Surrogate-model predictions

{"formula": "HfO2", "sg": "Pca21", "case": "Nb atom occupying a Hf site beside Mg on the Hf site", "xc": "estimated HSE06", "remark": "shallow levels aren't counted", "E(-1/-2) − E_VBM [eV]": 4.21}